Surrogate-model predictions

Fm-3m KH(110) on C2/c Nb2O5(001) by surrogate r2SCAN+rVV10 → work of separation (WoS) 0.88 J/m^2
VNi3(101)/La2BiO2(101) by surrogate r2SCAN+rVV10 → work of separation (WoS) 2.4 J/m^2
CrO2(110)/InTaO4(11-1) by surrogate r2SCAN+rVV10 (remark: this method failed a lab check: work of separation) → work of separation (WoS) 0.99 J/m^2
Pm-3m RuAl(111) on Fm-3m Rb2PtCl6(111) by surrogate r2SCAN+rVV10 (remark: this method failed a lab check: work of separation) → work of separation (WoS) 1.26 J/m^2
Pd7Se2(001)/ZrIr3(100) by surrogate r2SCAN+rVV10 → work of separation (WoS) 4.08 J/m^2
ZrPtGe(101)/LaOCl(001) by surrogate r2SCAN+rVV10 (remark: this method failed a lab check: work of separation) → work of separation (WoS) 0.62 J/m^2
PdSi(011)/Mg2PN3(100) by surrogate r2SCAN+rVV10 (remark: this method failed a lab check: work of separation) → work of separation (WoS) 1.64 J/m^2
LaScO3(100) with a Sc(0001) overlayer by surrogate r2SCAN+rVV10 (remark: this method failed a lab check: a work of adhesion's change between two substrates) → interfacial cleavage energy 2.18 J/m^2
Bi12GeO20(100)/SrO(100) by surrogate r2SCAN+rVV10 → work of separation (WoS) 0.84 J/m^2
RbBr(100)/MgCN2(01-12) by surrogate r2SCAN+rVV10 → work of separation (WoS) 0.4 J/m^2
Mo2GaC(10-12)/t-HfO2(101) by surrogate r2SCAN+rVV10 (remark: this method failed a lab check: work of separation) → work of separation (WoS) 1.33 J/m^2
HfB2(11-20)/YGe(001) by surrogate r2SCAN+rVV10 → work of separation (WoS) 2.75 J/m^2
Hf2Te(001)/Cs2HgO2(110) by surrogate r2SCAN+rVV10 (remark: this method failed a lab check: work of separation) → work of separation (WoS) 0.99 J/m^2
NiGe(001)/Ca(100) by surrogate r2SCAN+rVV10 → work of separation (WoS) 2.17 J/m^2
ScNbO4(010)/BeSiN2(010) by surrogate r2SCAN+rVV10 → work of separation (WoS) 2.66 J/m^2
Pm-3m TbMg(100) on P4/mmm SrNb4O6(001) by surrogate r2SCAN+rVV10 → work of separation (WoS) 2.47 J/m^2